Machine-learning estimates, not calculations

Crystal, Symmetry, System, Method, Remark, Result
4H-SiC, P63mc, N_C-S_Si complex, estimated HSE06, -, pair binding energy at total charge 0 1.55 eV
cubic Sc2O3, Ia-3, magnesium incorporated on the scandium sublattice complexed with vanadium at an interstitial site, ML-HSE06, shallow levels aren't counted, transition level ε(2+/+) measured from the VBM 2.74 eV
ZnO, P63mc, "interstitial platinum diffusion, wurtzite, charge +2", surrogate r2SCAN, -, diffusion barrier 1.35 eV
tetragonal SrTiO3, I4/mcm, Hf_Sr substitution paired with a Zn_Ti substitution, ML-predicted HSE06, shallow levels aren't counted, +2/0 level relative to the VBM 0.72 eV
θ-Al2O3, -, vacancy-assisted Sr on Al sites (with V_Al) [-4], ML-r2SCAN, -, activation energy for migration 2.97 eV
tetragonal ZrO2, -, C_O + V_O complex carrying total charge -2, estimated r2SCAN, -, long-range migration barrier 2.69 eV
CoSi2, Fm-3m, "migration of interstitial He, fluorite-type", ML-estimated r2SCAN, -, migration barrier 0.28 eV
polar orthorhombic HfO2, -, complex of a single Lu atom replacing Hf and N occupying one O site at nearest-neighbour separation, estimated HSE06, shallow levels aren't counted, ε(-1/-2) − E_V 2.2 eV
β-Ga2O3, -, vacancy of O next to interstitial Cr, ML-predicted HSE06, shallow levels aren't counted, +4/+2 thermodynamic level (from VBM) 1.98 eV
CdTe, -, "Re_Cd-V_Cd pair, q = +3, zinc-blende", surrogate r2SCAN, -, hopping barrier for long-range diffusion 1.85 eV
zinc-blende GaP, -, nearest-neighbor pair of a Li_i interstitial and I replacing a P atom, ML-predicted HSE06, shallow levels aren't counted, transition level below conduction band (+3/+1) 0.75 eV
zinc-blende GaSb, -, Co interstitial paired with interstitial H, ML-predicted HSE06, -, binding energy when E_F lies at mid-gap 0.51 eV
garnet Y3Al5O12, -, vacancy-mediated Br_O (V_O partner) carrying total charge +1, ML-r2SCAN, -, long-range migration barrier 3.69 eV
zinc-blende AlAs, F-43m, H_i interstitial next to a Mn interstitial, surrogate HSE06, shallow levels aren't counted, ε(+1/0) − E_V 0.77 eV
wurtzite AlN, -, Hf on Al's site next to interstitial C, ML-HSE06, -, binding energy associated with Hf_Al(+1) + C_i(+2) → Hf_Al–C_i(+3) -0.9 eV
β-Si3N4, -, C atom occupying a N site next to Y on the Si site, surrogate HSE06, shallow levels aren't counted, 0/-1 level below the conduction band minimum 3.54 eV
2H-MoS2, -, vacancy left by a missing Mo atom directly beside substitutional N on the S site, ML-estimated HSE06, -, pair binding energy (N_S(0) + v_Mo(0) → N_S–v_Mo(0)) 0.45 eV
zinc-blende InP, -, O_P-Cr_i complex, surrogate HSE06, shallow levels aren't counted, +2/+1 level relative to the VBM 0.47 eV
A-type La2O3, -, hydrogen atom at an interstitial site beside a Si_La substitution, ML-predicted HSE06, -, charge-conserving binding energy for Si_La(+1) + H_i(-1) → Si_La–H_i(0) 1.08 eV
cuprite (Cu2O), -, nearest-neighbor pair of a N interstitial and substitutional S on the O sublattice, estimated HSE06, shallow levels aren't counted, transition level below conduction band (+1/0) 1.34 eV
"Hf0.5Zr0.5O2 in hafnia's polar orthorhombic form, with Hf and Zr in alternate (001) planes", -, empty Zr lattice site adjacent to substitutional K on the Zr site, estimated HSE06, shallow levels aren't counted, ε(-3/-5) above the valence band maximum 2.3 eV
zinc-blende GaAs, F-43m, calcium replacing a gallium atom next to a gallium atom occupying an arsenic site, estimated HSE06, shallow levels aren't counted, transition level above valence band (0/-1) 0.55 eV
zinc-blende ZnS, -, Pt(i) carrying total charge +1, ML-r2SCAN, -, migration barrier 0.48 eV
BeO, P63mc, "mobile interstitial Ge in the +2 charge state, wurtzite", surrogate r2SCAN, -, diffusion barrier 1.34 eV
2H-WS2, -, complex of As on the W site and Fe in place of one W atom, ML-HSE06, -, binding energy associated with As_W(-1) + Fe_W(0) → As_W–Fe_W(-1) -0.03 eV
bixbyite In2O3, -, Cl_O-Sc_In pair, surrogate HSE06, -, binding energy when E_F lies at the conduction band's bottom 0.1 eV
cubic BAs, -, first-neighbour pair formed by a single Cl atom replacing As and an extra F atom between lattice sites, ML-HSE06, -, "energy lowering upon pairing, Cl_As(0) + F_i(-1) → Cl_As–F_i(-1) 0.94 eV"
Si2N2O, -, "interstitial Fe atom carrying total charge +1, orthorhombic", ML-HSE06, -, long-range migration barrier 0.45 eV
rutile TiO2, -, complex of a single Zr atom replacing Ti and Sc occupying one Ti site at nearest-neighbour separation, surrogate HSE06, -, stabilization energy of the pair in Sc_Ti(-1) + Zr_Ti(0) → Sc_Ti–Zr_Ti(-1) -0.09 eV
hexagonal BN, -, Mn on the B sublattice next to substitutional Y on the B site, surrogate HSE06, -, charge-conserving binding energy for Mn_B(-1) + Y_B(-1) → Mn_B–Y_B(-2) 0.37 eV
InGaZnO4, P2/m, "Mn at a site normally held by Zn as a nearest neighbour of a single Mg atom replacing In, an ordered alloy", ML-predicted HSE06, -, neutral complex dissociation energy 1.09 eV
quartz-type GeO2, -, nearest-neighbor pair of a Co_i interstitial and a Br_O substitution, surrogate HSE06, -, binding energy (positive if they attract) (Br_O(+1) + Co_i(-1) → Br_O–Co_i(0)) 1.73 eV